# A fitted model's guesses for possibly hypothetical materials

a TaN (100) contact to 1L Sb2Te3 was studied in ML-r²SCAN+rVV10, where its unrelaxed work of separation W_sep equals 1.86 J/m². CuTiTeO6 (space group Pmma, no. 51) was studied in ML-r²SCAN, where its predicted band gap E_g equals 1.04 eV. ZnSiSe3 (space group C2/c, no. 15) was studied in ML-r²SCAN, where its ion-clamped dielectric constant equals 6.15. the Zr3Ga2/H-terminated diamond (111) metal-semiconductor junction was studied in ML-r²SCAN with HSE06 band edges (remark: this method failed a lab check), where its electron barrier height equals 4.60 eV. Within ML-r²SCAN, TaMnB2 (space group I-4m2, no. 119) is found to have a ρ(300 K) of 28.7 uOhm cm. B dissolved in Al at 700 K was studied in ML-r²SCAN, where its free energy of grain boundary segregation equals -0.78 eV. Within ML-r²SCAN+rVV10 with HSE06 band edges, Mg (0001) deposited on Sr-terminated orthorhombic perovskite-structured SrZrO3 (101) is found to have an electron barrier height of 1.09 eV. amorphous SiTaYON (22.5 at.% Si, 8.3 at.% Ta, 3.8 at.% Y, 53.7 at.% O and 11.8 at.% N) was studied in ML-r²SCAN (remark: a learned potential made the glass), where its predicted electronic gap counting tail states equals 2.95 eV. the LiBaSb (101) surface (space group Pnma, no. 62) was studied in ML-r²SCAN, where its ionization potential equals 2.82 eV. SrCa(SO4)2 (space group P-3, no. 147) was studied in ML-r²SCAN, where its effective hole mass equals 4.7 m_e. Within ML-r²SCAN, Ba9Os8Pt16Au3 (space group R3m, no. 160) is found to have a G-modulus of 41.0 GPa. Zr2V3Si (space group P6_3/mmc, no. 194) was studied in ML-r²SCAN, where its G-modulus equals 55 GPa. Within ML-HSE06 + SOC, the ZnO/Ga0.0625Al0.9375N heterojunction, pseudomorphic on GaN(0001) (remark: this method failed a lab check) is found to have an electron barrier from ZnO into Al0.9375Ga0.0625N of 1.60 eV. Within ML-r²SCAN+rVV10 with HSE06 band edges, a Ta5Si3 (110) (I4/mcm)/GdVO4 (110) (I4_1/amd) Schottky contact (remark: this method failed a lab check; 4f levels left out) is found to have an electron barrier height of 0.44 eV. phosphoryl fluoride (space group P3_121, no. 152) was studied in ML-r²SCAN+rVV10, where its ΔE_f equals -2.67 eV/atom. Pd (001) deposited on rock salt-structured LiF (110) was studied in ML-r²SCAN+rVV10 with HSE06 band edges, where its electron barrier height equals 6.37 eV.